compound	space group	system	functional	remark	result
P-3m1 CaZn2P2(0001)/P-3m1 magnesium bromide (0001) heterojunction	-	-	ML-r2SCAN+rVV10 with HSE06 band edges	-	valence offset (film less substrate) 3.73 eV
La3Te5(10-10)	P6_3/mcm	-	ML-r2SCAN+rVV10	-	work function 3.63 eV
Hf0.46Ge0.45Si0.09O2 glass	-	-	ML-r2SCAN with HSE06's shift	a learned potential made the glass; this method failed a lab check	predicted Tauc gap 5.20 eV
CuMgSn2Se4	Cmmm	-	ML-r2SCAN+rVV10	-	formation energy -0.58 eV per atom
Ge0.46Ga0.36Zr0.18O1.82 glass	-	-	ML-r2SCAN	a learned potential made the glass	static dielectric constant 10.9
silicon aluminum calcium oxynitride glass (Al/(Si+Al+Ca) = 0.27, Ca/(Si+Al+Ca) = 0.06, N/(N+O) = 0.2)	-	-	ML-r2SCAN	a learned potential made the glass	static dielectric constant 6.33
Fm-3m gold(111) on a Pnnm ruthenium diantimonide (110) substrate	-	-	ML-r2SCAN+rVV10	this method failed a lab check	work of separation 1.60 J/m²
I23 Bi12GeO20(110) on a P-3m1 silicon ditelluride (01-11) substrate	-	-	ML-r2SCAN+rVV10	this method failed a lab check	work of separation 0.41 J/m²
BiMo on amorphous ZrO2 with 7 O/nm² between them	-	-	ML-r2SCAN	a learned potential made the glass; this method failed a lab check	effective work function 4.71 eV
amorphous Ge1Te99	-	-	ML-r2SCAN+rVV10	a learned potential made the glass	Young's modulus 18.9 GPa
Co5MnRh6O13	P-6m2	-	ML-r2SCAN+U	-	formation energy -1.08 eV per atom
Si0.43Li0.37Y0.2O1.345 glass	-	-	ML-r2SCAN with HSE06's shift	a learned potential made the glass; this method failed a lab check	predicted Tauc gap 6.43 eV
ZrMnC2N	P-4m2	Mn and C on each other's sites, charge: 0	ML-r2SCAN	-	energy to exchange two nearby atoms 3.03 eV
PbCu7W8O32	C2	-	ML-r2SCAN+U, with HSE06's ε∞	-	static dielectric constant 21.3
Zn5Al7	P-3m1	(01-11) surface	ML-r2SCAN	-	surface energy 0.82 J/m²
Fr4GaNbO6	C2	-	ML-DD-RSH-CAM with spin-orbit coupling	-	predicted band gap 5.47 eV
glassy Ta0.52Zr0.11Ge0.17As0.2	-	-	ML-r2SCAN+rVV10	a learned potential made the glass	formation energy -0.36 eV/atom
copper(110)/single-layer palladium disulfide contact	-	-	ML-r2SCAN+rVV10	-	unrelaxed work of separation 1.32 J/m²
In0.5Ga0.5As0.5Sb0.5/AlAs0.5Sb0.5 on Al0.5625Ga0.4375Sb(001)	-	-	ML-HSE06+SOC	this method failed a lab check	hole barrier from the first layer into the second 0.33 eV
YNi2Rh3	P-43m	-	ML-r2SCAN	-	predicted band gap 0.00 eV
NdGaPdF10	P2_1/c	-	ML-r2SCAN	-	hole mass 18.2 m_e
R-3m SrNiF6(10-10) on a R3m Sb2TeSe2(0001) substrate	-	-	ML-r2SCAN+rVV10	this method failed a lab check	work of separation 0.54 J/m²
amorphous Hf74Ta22Al4 oxide	-	-	ML-r2SCAN with HSE06's shift	a learned potential made the glass; this method failed a lab check	predicted Tauc gap 4.99 eV
Cr on Ga2AsP(001)	-	-	ML-r2SCAN	-	interface energy 1.52 J/m²